Machine-learning estimates, not calculations

Formula, Space group, Case, Functional, Remark, Result
diamond cubic Si, Fd-3m, nearest-neighbour pair of an extra Si atom between lattice sites and interstitial Cr, surrogate HSE06, shallow levels aren't counted, charge transition level (+2/+1) below the conduction band minimum 1.07 eV
HfO2, Pca21, Li on Hf's site next to Na on Hf's site, ML-HSE06, -, binding energy evaluated at the host's own trapped hole's level 0.8 eV
3C-SiC, -, nearest-neighbour pair of Sn at a site normally held by Si and Ag on the Si sublattice, surrogate HSE06, -, "energy lowering upon pairing, Ag_Si(-1) + Sn_Si(0) → Ag_Si–Sn_Si(-1) -0.02 eV"
In2O3, Ia-3, "Ga_In–V_In pair in charge state -3, bixbyite", estimated r2SCAN, -, energy barrier for diffusion (excluding formation) 2.12 eV